trigonal SiO₂(011̄1)/fcc Cu(110); ML-r²SCAN+rVV10; minimum distance across the interface d_min: 1.84 Å
Mn₃Ir [#123]; ML-DFT-r2SCAN; negative ratio of transverse to axial strain: 0.248
AlAg₄RhCl₁₀ [#82], 300 K; ML-DFT-r2SCAN; Wigner coherence term as a percentage of total κL: 36.5
CoZn₂GaS₄ [#31]; ML-DFT-r2SCAN; mass per unit volume: 4.12 g/cm^3
Mg₅HfIr₆ [#65]; ML-DFT-r2SCAN; imaginary part of the interband dielectric function at 3 eV: 10.9
Pb₂V₂O₇ (lead(II) pyrovanadate) [#227]; ML-r²SCAN shifted to the HSE06 gap; η_max of an ideal 0.5 μm thick solar cell (direct transitions only): 22.5 %
BaSrSc₂F₁₀ [#139]; ML-r²SCAN shifted to the HSE06 gap; optical birefringence at 589 nm: 0.0117
ZrPd₆Al₅ [#71]; ML-DFT-r2SCAN; ratio of absorption cross-section to particle volume for a small sphere suspended in water at wavelengths of 400 to 700 nm: 21.0 μm²/μm³